Crystal; Symmetry; Functional; Zero-frequency electronic birefringence Δn(0)
NaCoSnF6; P-31c; ML-r2SCAN shifted to the HSE06 gap + SOC; 0.0054
KBaCaYTe₄; P2/m, No. 10; ML-r2SCAN shifted to the HSE06 gap; 0.075
C₆H₅BrN₂O₂; Pna2₁, No. 33; ML-r2SCAN+rVV10 shifted to the HSE06 gap; 0.41
CaAl4O7; Ama2; ML-r2SCAN shifted to the HSE06 gap; 0.0137
TiSi₂N₄; P4₁22, No. 91; ML-r2SCAN shifted to the HSE06 gap + SOC; 0.073
Gd5Nb2O12; C2/m; ML-r2SCAN shifted to the HSE06 gap; 0.32
TlSnAs3S6; Fdd2; ML-r2SCAN shifted to the HSE06 gap; 0.182
RbNbB₂O₆; Cmc2₁, No. 36; ML-r2SCAN shifted to the HSE06 gap; 0.054
Tl₂Sc₂NpSe₆; C2/m, No. 12; ML-r2SCAN+rVV10 shifted to the HSE06 gap; 0.105
Na₂Zn₂SO₆; I4/mmm, No. 139; ML-r2SCAN shifted to the HSE06 gap; 0.0149
SnGeSe2; Pnnm; ML-r2SCAN+rVV10 shifted to the HSE06 gap; 0.194
ordered MnCl₀.₅Br₁.₅; P3̄m1, No. 164; ML-r2SCAN+U+rVV10 shifted to the HSE06 gap; 0.042
TaH₇ClCuN₂O₆; Pnma, No. 62; ML-r2SCAN+rVV10 shifted to the HSE06 gap; 0.062
Cd₂SbInP₄; Cmm2, No. 35; ML-r2SCAN shifted to the HSE06 gap; 0.031
Na₄GaCr₃O₈; R3̄m, No. 166; ML-r2SCAN+U shifted to the HSE06 gap; 0.137
Na2ScF5; Cmcm; ML-r2SCAN shifted to the HSE06 gap; 0.0226
Tb₃VO₅(OH)₃; P2₁/m, No. 11; ML-r2SCAN+U shifted to the HSE06 gap; 0.043
Cs₂AgMgF₆; P4/mmm, No. 123; ML-r2SCAN shifted to the HSE06 gap; 0.71
Ba3Ni6V2O8(SbO4)4; P1; ML-r2SCAN+U shifted to the HSE06 gap; 0.032
K2SrCd2S4; C2/m; ML-r2SCAN+rVV10 shifted to the HSE06 gap; 0.060
W3MoSe2S6; P-6m2; ML-r2SCAN+rVV10 shifted to the HSE06 gap; 0.72
KTl2ZnAg2F15; P1; ML-r2SCAN shifted to the HSE06 gap; 0.174
Rb₃Li₃Be₂BF₁₃; R3m, No. 160; ML-r2SCAN shifted to the HSE06 gap; 0.0019
H19C26SeNO5; Pc; ML-r2SCAN+rVV10 shifted to the HSE06 gap; 0.36
KAgOsCl₆; P1̄, No. 2; ML-r2SCAN+rVV10 shifted to the HSE06 gap; 0.234
Mg₂VN₃; Cmc2₁, No. 36; ML-r2SCAN shifted to the HSE06 gap; 0.108
CsNa3PaIn3S2O7; P-1; ML-r2SCAN+rVV10 shifted to the HSE06 gap; 0.109
K₆Fe₂O₇; P2₁/c, No. 14; ML-r2SCAN+U shifted to the HSE06 gap; 0.113
ordered BaMg₀.₅Zn₁.₅P₂; I4̄m2, No. 119; ML-r2SCAN+rVV10 shifted to the HSE06 gap; 0.067
SrSiP2; C222; ML-r2SCAN+rVV10 shifted to the HSE06 gap; 0.152
In₂Te₅; Cc, No. 9; ML-r2SCAN+rVV10 shifted to the HSE06 gap; 0.61
BePa₂MoO₈; Cmmm, No. 65; ML-r2SCAN shifted to the HSE06 gap; 0.218